# Values estimated by a neural network for materials that may not exist (not calculations)

a-Ga<sub>0.36</sub>Sb<sub>0.28</sub>S<sub>0.36</sub> was studied in ML-r2SCAN+rVV10 (remark: a learned potential made the glass), where its mass density (ρ) equals 4.62 g/cm3.

a-Ga<sub>0.03</sub>Sb<sub>0.62</sub>Se<sub>0.35</sub> was studied in ML-r2SCAN+rVV10 (remark: a learned potential made the glass), where its mass density (ρ) equals 5.68 g/cm3.

Within ML-r²SCAN, Ni<sub>0.83</sub>Zr<sub>0.12</sub>Al<sub>0.05</sub> amorphous alloy (remark: a learned potential made the glass) is found to have a mass density (ρ) of 8.44 g/cm3.

a-Si<sub>0.86</sub>P<sub>0.14</sub> was studied in ML-r2SCAN+rVV10 (remark: a learned potential made the glass), where its mass density (ρ) equals 3.44 g/cm3.

Within ML-r2SCAN+rVV10, a-Ge<sub>0.76</sub>Al<sub>0.24</sub>O<sub>1.88</sub> (remark: a learned potential made the glass) is found to have a mass density (ρ) of 3.62 g/cm3.

Within ML-r2SCAN+rVV10, a-Al<sub>0.43</sub>Sr<sub>0.32</sub>Si<sub>0.18</sub>Zr<sub>0.07</sub>O<sub>1.47</sub> (remark: a learned potential made the glass) is found to have a mass density (ρ) of 3.56 g/cm3.

amorphous As42Ge19Te18Se21 was studied in ML-r2SCAN+rVV10 (remark: a learned potential made the glass), where its mass density (ρ) equals 4.84 g/cm3.

Within ML-r2SCAN+rVV10, a-Sb<sub>0.14</sub>B<sub>0.55</sub>Se<sub>0.31</sub> (remark: a learned potential made the glass) is found to have a mass density (ρ) of 4.51 g/cm3.

amorphous Ge61Sb17Se13Te9 was studied in ML-r2SCAN+rVV10 (remark: a learned potential made the glass), where its mass density (ρ) equals 5.38 g/cm3.

Within ML-r2SCAN+rVV10, amorphous Sr79Hf14Ni7 oxynitride with 25% N (remark: a learned potential made the glass) is found to have a mass density (ρ) of 5.11 g/cm3.

Within ML-r2SCAN+rVV10, a-Ge<sub>0.13</sub>Si<sub>0.43</sub>Se<sub>0.44</sub> (remark: a learned potential made the glass) is found to have a mass density (ρ) of 3.57 g/cm3.

Within ML-r2SCAN+rVV10, amorphous Ga48Sn32As20 oxide (remark: a learned potential made the glass) is found to have a mass density (ρ) of 5.56 g/cm3.

Within ML-r2SCAN+rVV10, amorphous silicon boron oxynitride (B/(Si+B) = 0.12, N/(N+O) = 0.82) (remark: a learned potential made the glass) is found to have a mass density (ρ) of 2.88 g/cm3.

amorphous In86Si9N5 oxide was studied in ML-r2SCAN+rVV10 (remark: a learned potential made the glass), where its mass density (ρ) equals 6.41 g/cm3.

Within ML-r2SCAN+rVV10, a-Ge<sub>0.22</sub>As<sub>0.43</sub>Se<sub>0.35</sub> (remark: a learned potential made the glass) is found to have a mass density (ρ) of 4.59 g/cm3.

a-Ti<sub>0.43</sub>Ni<sub>0.34</sub>N<sub>0.23</sub> was studied in ML-r²SCAN (remark: a learned potential made the glass), where its mass density (ρ) equals 6.17 g/cm3.